## La2Ni14PtWAu14 (space group P3m1)
ML-r²SCAN results
C$_{abs}$/V of a small sphere in water (400–700 nm): 16.0 μm²/μm³

## Au$_{2}$Al$_{5}$GaB$_{2}$ (space group P4/mbm)
ML-r²SCAN results
elastic stiffness constant C$_{13}$: 77 GPa

## RhPd4Cu (space group Cmmm)
ML-r²SCAN results
mass density: 11.5 g/cc

## Ba$_{2}$Cu(VO$_{4}$)$_{2}$ (space group C2/m)
ML-r²SCAN results
mean sound velocity v$_{m}$: 2.73 km s⁻¹